Estimates, from a fitted model

# ML-estimated Debye temperature Θ_D [K]; ML-estimated energy of formation [eV per atom]
Sc2In16H7: 190, -0.10
WLa2: 150, 0.14
NbGeMo: 430, -0.39
TiNi2: 440, -0.37
Sr3Fe2Si3O12: 600, -2.97
Ba2Cu2Ni(SeTe)2: 190, -0.99
TaCdTe5 (Cmcm, orthorhombic): 150, -0.33
Fe2CoCu2Te2O2: 220, -0.66